Within ML-r²SCAN, Y<sub>2</sub>Ni<sub>3</sub>P<sub>4</sub> (P-4m2) is found to have an intraband plasma frequency of 3.66 eV. the interface of Ge<sub>0.71875</sub>Si<sub>0.28125</sub> with GaAs, (110) orientation, at the in-plane lattice constant of Si<sub>0.90625</sub>Sn<sub>0.09375</sub> was studied in ML-HSE06+SOC (remark: this method failed a lab check), where its valence-band edge of Si<sub>0.28125</sub>Ge<sub>0.71875</sub> above that of GaAs equals 0.31 eV. amorphous Al67Si22Y11 oxide was studied in ML-r2SCAN+rVV10 (remark: a learned potential made the glass), where its ΔE<sub>f</sub> equals -3.23 eV/atom. Within ML-r²SCAN, IrNi3 (Pm-3m) (remark: without LO-TO splitting) is found to have a top zone-centre optical mode of 253 cm^-1. Within ML-r2SCAN+rVV10 with HSE06 band edges, Pnma IrSi(101) on I4/mmm Rb2CaH4(001) (remark: this method failed a lab check) is found to have a φ<sub>Bn</sub> of 1.28 eV. GeC (P-3m1) was studied in ML-r²SCAN, where its ε<sub>∞</sub> (r2SCAN) equals 7.63. Within ML-r2SCAN+rVV10 with HSE06 band edges, Tl(0001) deposited on α-silicon nitride-type Si<sub>3</sub>N<sub>4</sub>(0001) is found to have a φ<sub>Bn</sub> of 3.87 eV. Within ML-r²SCAN, ScNi2Ga3 (Cmcm) is found to have an elastic shear modulus of 58 GPa.